Rough figures, taken from calculations and perturbed at random

Within approximate HSE06, a nearest-neighbor pair of Sc on the Hf site and Mg at a Hf site in monoclinic HfO2 is found to have a binding energy of the -3 complex of -0.48 eV.
A complex of a Fe_Ga substitution and a Li_Ga substitution in β-Ga2O3 was studied in approximate HSE06, where its charge-conserving binding energy for Fe_Ga(0) + Li_Ga(-1) → Fe_Ga–Li_Ga(-1) equals 0.29 eV.